RuAs2 in Pnnm
functional: ML-r²SCAN
electron density-of-states effective mass: 1.72 mₑ

NaCuInF6 in P-31c
functional: ML-r²SCAN
electron density-of-states effective mass: 20.0 mₑ

InCu3Ge6B18S43 in C2/c
functional: ML-r²SCAN
electron density-of-states effective mass: 4.0 mₑ

C11H14AuCl4NOS in P-1
functional: ML-r²SCAN+rVV10
electron density-of-states effective mass: 5.9 mₑ